Rough figures, taken from calculations and perturbed at random

beta-silicon nitride [P6_3/m], carbon replacing nitrogen neighboring magnesium replacing silicon; approximate HSE06 (remark: C_N–Mg_Si can rearrange into a lower defect); binding energy (positive if they attract) (C_N(+1) + Mg_Si(0) + h⁺ → C_N–Mg_Si(+2)): 1.28 eV